Machine-learning estimates, not calculations

* CoAl(110) on Mo2N(100) (anti-anatase structure): ML-estimated r²SCAN+rVV10 (remark: this method has passed no lab check, and failed one on pairs that react) work of interfacial separation per unit area 3.49 J/m^2
* Ti2O(10-10) on top of Be(0001): ML-estimated r²SCAN+rVV10 interface separation energy 3.94 J/m^2
* LuS(100) on top of Zr3Si(110): ML-estimated r²SCAN+rVV10 interface separation energy 2.51 J/m^2
* Ti(10-11) on top of Pt2Te3(0001): ML-estimated r²SCAN+rVV10 interface separation energy 2.2 J/m^2
* CoGe(100) on top of PdCoO2(01-12): ML-estimated r²SCAN+rVV10 interface separation energy 1.93 J/m^2
* YbPd(111) on top of In(101): ML-estimated r²SCAN+rVV10 interface separation energy 2.43 J/m^2
* Ca2Si(011) on top of AlSb(110): ML-estimated r²SCAN+rVV10 interface separation energy 1.27 J/m^2
* RuO2(110) on top of Li(100): ML-estimated r²SCAN+rVV10 interface separation energy 3.43 J/m^2
* Bi2Ir2O7(110) on top of Cu(110): ML-estimated r²SCAN+rVV10 interface separation energy 2.48 J/m^2
* TbMg(100) on top of NaH(100): ML-estimated r²SCAN+rVV10 (remark: this method failed a lab check: work of separation) interface separation energy 0.85 J/m^2
* Zn(0001) on top of Nb2C(01−11) (anti-CdI2 type): ML-estimated r²SCAN+rVV10 (remark: this method has passed no lab check, and failed one on pairs that react) work of interfacial separation per unit area 2.62 J/m^2
* Bi(0001) on top of Ca-ended CaTiO3(010) (orthorhombic perovskite type): ML-estimated r²SCAN+rVV10 (remark: this method failed a lab check: a work of adhesion's change between two substrates) work of interfacial separation per unit area 0.39 J/m^2
* PtGe2(101) on top of V6Si5(110): ML-estimated r²SCAN+rVV10 interface separation energy 2.7 J/m^2
* Mg(0001) on top of NaTaO3(120) (orthorhombic perovskite type): ML-estimated r²SCAN+rVV10 (remark: this method failed a lab check: a work of adhesion's change between two substrates) work of interfacial separation per unit area 0.9 J/m^2
* Fm-3m CaO(100) on P-3m1 Nd2O3(0001): ML-estimated r²SCAN+rVV10 interface separation energy 0.85 J/m^2
* PtTe(0001) on top of K(110): ML-estimated r²SCAN+rVV10 interface separation energy 0.96 J/m^2